Machine-learning estimates for real and hypothetical materials (not calculations):

According to ML-r2SCAN with HSE06 band edges, N on O's site in Bi2P4O13 (C2/c) (remark: further charges may be stable) has an acceptor ionization energy (-/0) of 1.99 eV.
According to an ML model of a dielectric-dependent hybrid+SOC, a β-AlxIn1−xGaO3 (x = 0.5)/β-AlGaO3 heterostructure, pseudomorphic on β-Al0.5Ga1.5O3(−201) (remark: this method failed a lab check) has an electron barrier from β-Al0.5In0.5GaO3 into β-AlGaO3 of 0.83 eV.
At the ML-r²SCAN level, a film of Mg2Cu on AlN(000-1) shows an interface energy of 1.55 J/m2.
At the ML-HSE06 level, the (20-1) surface of Sr2VS4 (P21/m) (from the bulk band edges) shows an IP of 4.62 eV.